amorphous Si55P26Al19 oxide
functional: ML-r2SCAN with HSE06's shift
remark: a learned potential made the glass; this method failed a lab check
refractive index at 633 nm: 1.482

amorphous indium tin gallium zinc oxide (Sn/(In+Sn+Ga+Zn) = 0.18, Ga/(In+Sn+Ga+Zn) = 0.1, Zn/(In+Sn+Ga+Zn) = 0.06)
functional: ML-r2SCAN with HSE06's shift
remark: a learned potential made the glass; this method failed a lab check
refractive index at 633 nm: 2.109

amorphous silicon lanthanum phosphorus oxide (La/(Si+La+P) = 0.19, P/(Si+La+P) = 0.16)
functional: ML-r2SCAN with HSE06's shift
remark: a learned potential made the glass; this method failed a lab check
refractive index at 633 nm: 1.589

amorphous B71Si29 oxide
functional: ML-r2SCAN with HSE06's shift
remark: a learned potential made the glass; this method failed a lab check
refractive index at 633 nm: 1.464

amorphous zinc hafnium titanium oxide (Hf/(Zn+Hf+Ti) = 0.34, Ti/(Zn+Hf+Ti) = 0.18)
functional: ML-r2SCAN with HSE06's shift
remark: a learned potential made the glass; this method failed a lab check
refractive index at 633 nm: 2.100

amorphous Ti-doped ZrO2 (24 cation % Ti)
functional: ML-r2SCAN with HSE06's shift
remark: a learned potential made the glass; this method failed a lab check
refractive index at 633 nm: 2.250

amorphous zirconium lutetium tantalum oxide (Lu/(Zr+Lu+Ta) = 0.36, Ta/(Zr+Lu+Ta) = 0.08)
functional: ML-r2SCAN with HSE06's shift
remark: a learned potential made the glass; this method failed a lab check
refractive index at 633 nm: 2.109

amorphous silicon boron aluminum lithium oxide (B/(Si+B+Al+Li) = 0.23, Al/(Si+B+Al+Li) = 0.21, Li/(Si+B+Al+Li) = 0.11)
functional: ML-r2SCAN with HSE06's shift
remark: a learned potential made the glass; this method failed a lab check
refractive index at 633 nm: 1.500

amorphous Ga71Ge29 oxide
functional: ML-r2SCAN with HSE06's shift
remark: a learned potential made the glass; this method failed a lab check
refractive index at 633 nm: 1.846

amorphous silicon aluminum hafnium oxide (Al/(Si+Al+Hf) = 0.2, Hf/(Si+Al+Hf) = 0.09)
functional: ML-r2SCAN with HSE06's shift
remark: a learned potential made the glass; this method failed a lab check
refractive index at 633 nm: 1.538

amorphous Ge44In41Sn15 oxide
functional: ML-r2SCAN with HSE06's shift
remark: a learned potential made the glass; this method failed a lab check
refractive index at 633 nm: 1.955

amorphous silicon boron titanium oxide (B/(Si+B+Ti) = 0.32, Ti/(Si+B+Ti) = 0.14)
functional: ML-r2SCAN with HSE06's shift
remark: a learned potential made the glass; this method failed a lab check
refractive index at 633 nm: 1.555

amorphous tin zinc silicon oxide (Zn/(Sn+Zn+Si) = 0.16, Si/(Sn+Zn+Si) = 0.09)
functional: ML-r2SCAN with HSE06's shift
remark: a learned potential made the glass; this method failed a lab check
refractive index at 633 nm: 2.020

amorphous boron bismuth silicon oxide (Si/(B+Bi+Si) = 0.15, Bi/(B+Bi+Si) = 0.14)
functional: ML-r2SCAN with HSE06's shift
remark: a learned potential made the glass; this method failed a lab check
refractive index at 633 nm: 1.643

a-HfPON (32.7 at.% Hf, 4 at.% P, 38.6 at.% O and 24.7 at.% N)
functional: ML-r2SCAN with HSE06's shift
remark: a learned potential made the glass; this method failed a lab check
refractive index at 633 nm: 2.333

amorphous phosphorus lanthanum oxide (P0.9La0.1O2.4)
functional: ML-r2SCAN with HSE06's shift
remark: a learned potential made the glass; this method failed a lab check
refractive index at 633 nm: 1.575

amorphous indium tin tungsten oxide (Sn/(In+Sn+W) = 0.24, W/(In+Sn+W) = 0.19)
functional: ML-r2SCAN with HSE06's shift
remark: a learned potential made the glass; this method failed a lab check
refractive index at 633 nm: 2.079

a-Ta-H-Mo (34 at.% H and 26 at.% Mo, balance Ta, density 2.031 g/cm³)
functional: ML-r2SCAN with HSE06's shift
remark: a learned potential made the glass; this method failed a lab check
refractive index at 633 nm: 2.593

amorphous hafnium zirconium sodium oxide (Zr/(Hf+Zr+Na) = 0.27, Na/(Hf+Zr+Na) = 0.12)
functional: ML-r2SCAN with HSE06's shift
remark: a learned potential made the glass; this method failed a lab check
refractive index at 633 nm: 2.073

amorphous silicon tantalum zirconium oxide (Si0.79Ta0.13Zr0.08O2.065)
functional: ML-r2SCAN with HSE06's shift
remark: a learned potential made the glass; this method failed a lab check
refractive index at 633 nm: 1.581

amorphous zinc tin gallium hafnium oxide (Sn/(Zn+Sn+Ga+Hf) = 0.25, Ga/(Zn+Sn+Ga+Hf) = 0.16, Hf/(Zn+Sn+Ga+Hf) = 0.13)
functional: ML-r2SCAN with HSE06's shift
remark: a learned potential made the glass; this method failed a lab check
refractive index at 633 nm: 2.018

amorphous niobium lanthanum oxide (La/(Nb+La) = 0.37)
functional: ML-r2SCAN with HSE06's shift
remark: a learned potential made the glass; this method failed a lab check
refractive index at 633 nm: 2.107

amorphous aluminum titanium hafnium oxide (Al0.85Ti0.1Hf0.05O1.575)
functional: ML-r2SCAN with HSE06's shift
remark: a learned potential made the glass; this method failed a lab check
refractive index at 633 nm: 1.785

amorphous indium silicon zinc oxide (Si/(In+Si+Zn) = 0.15, Zn/(In+Si+Zn) = 0.15)
functional: ML-r2SCAN with HSE06's shift
remark: a learned potential made the glass; this method failed a lab check
refractive index at 633 nm: 2.010

amorphous indium tin zinc gallium oxide (Sn/(In+Sn+Zn+Ga) = 0.21, Zn/(In+Sn+Zn+Ga) = 0.13, Ga/(In+Sn+Zn+Ga) = 0.11)
functional: ML-r2SCAN with HSE06's shift
remark: a learned potential made the glass; this method failed a lab check
refractive index at 633 nm: 2.098

a-SiAlYON (17.7 at.% Si, 13.3 at.% Al, 9.3 at.% Y, 40.6 at.% O and 19.1 at.% N)
functional: ML-r2SCAN with HSE06's shift
remark: a learned potential made the glass; this method failed a lab check
refractive index at 633 nm: 1.842

amorphous Pt47Ta40Si13 oxynitride with 35% N
functional: ML-r2SCAN with HSE06's shift
remark: a learned potential made the glass; this method failed a lab check
refractive index at 633 nm: 2.323

amorphous Ta51Ge39Ga10 oxide
functional: ML-r2SCAN with HSE06's shift
remark: a learned potential made the glass; this method failed a lab check
refractive index at 633 nm: 1.901

amorphous tantalum zinc oxide (Zn/(Ta+Zn) = 0.28)
functional: ML-r2SCAN with HSE06's shift
remark: a learned potential made the glass; this method failed a lab check
refractive index at 633 nm: 2.083

amorphous La84In16 oxide
functional: ML-r2SCAN with HSE06's shift
remark: a learned potential made the glass; this method failed a lab check
refractive index at 633 nm: 2.085

amorphous Si40Zn27W22Sn11 oxide
functional: ML-r2SCAN with HSE06's shift
remark: a learned potential made the glass; this method failed a lab check
refractive index at 633 nm: 1.742

amorphous Fe89Na11 oxynitride with 41% N
functional: ML-r2SCAN with HSE06's shift
remark: a learned potential made the glass; this method failed a lab check
refractive index at 633 nm: 2.204